Output of a DFT surrogate for real and hypothetical materials.

- amorphous Si57La28Sc15 oxide: an ML model of a learned potential density 3.75 g/cm³
- Nb₂FeNiTe₂ (space group I-42d): ML-r²SCAN hole mass 1.70 m_e
- SrGaTaO5 (space group C2/c), neutral O vacancy, O-rich: ML-r²SCAN formation energy 4.88 eV
- LiPbVO₄ (space group P2₁/m): ML-r²SCAN shear modulus 17.8 GPa
- C2/m Ga4GeO8(001) on Pnma SrCaSi(100): ML-r2SCAN+rVV10 with HSE06 band edges valence offset (film less substrate) -3.92 eV
- potassium magnesium fluoride (space group Pm-3m): ML-r2SCAN+rVV10 formation energy -3.64 eV/atom
- Fe₁₈Sn₂W (space group I4/mmm): ML-r²SCAN bulk modulus 155 GPa
- Cr dissolved in W at 850 K: ML-r²SCAN free energy of segregation to grain boundaries -0.59 eV
- CoTeI (space group Pmmn): ML-r2SCAN+rVV10 predicted band gap 0.00 eV
- MgSb₄Te₇(10-12) slab (space group P-3m1): ML-r²SCAN surface energy 0.27 J/m2
- Ti₂AlN/CdZnTe₂(110) Schottky junction: ML-r2SCAN with HSE06 band edges (remark: this method failed a lab check) electron barrier 0.41 eV
- EuNiCd2 (space group Cmcm), (011) surface: ML-r2SCAN+rVV10 surface energy 1.05 J/m2
- cubic LaS(100)/rock-salt MgO(100) interface: ML-r2SCAN+rVV10 with HSE06 band edges (remark: this method failed a lab check) electron barrier 2.05 eV
- Sr2YTa2SbPb2O13 (space group Fm-3m), (110) surface, from the bulk band edges: ML-r²SCAN ionization potential 5.76 eV
- SnDy5S8 (space group F-43m): ML-r²SCAN formation energy -2.06 eV/atom
- CdAl2GeN4 (space group Pmn21): ML-r2SCANh electronic permittivity 4.82
- Tm₃Cu₃Bi₄ (space group I-43d), Bi vacancy (V_Bi): ML-DD-RSH-CAM (remark: further charges may be stable; 4f levels left out) transition level above valence band (0/-1) 0.40 eV
- amorphous SiO₂/MnSb interface: ML-r²SCAN (remark: a learned potential made the glass) unrelaxed work of separation 0.04 J/m²
- F-43m GaSb(110) on F-43m BeSe(100): ML-r2SCAN+rVV10 with HSE06 band edges valence offset (film less substrate) 1.36 eV
- Sr₄BeHgSb₄ (space group P-1): ML-r2SCAN+rVV10 predicted band gap 0.55 eV
- Al2O3 (space group R-3c), Mg on Al's site: ML-PBE0 (remark: further charges may be stable) transition level above valence band (0/-1) 1.24 eV
- VS₂ contact to 1L InSe: ML-r2SCAN+rVV10 with HSE06 band edges (remark: this method failed a lab check) electron barrier 1.40 eV
- Na₅Nd₄Si₄O₁₆F (space group I-4), Zr at the Nd position (Zr_Nd), in the growth that favours it most: ML-r2SCAN with HSE06 band edges (remark: further charges may be stable) formation energy with Fermi level in mid gap -0.36 eV
- Ca₃UTi₃W₂O₁₈ (space group Cm): ML-r²SCAN shear modulus 56 GPa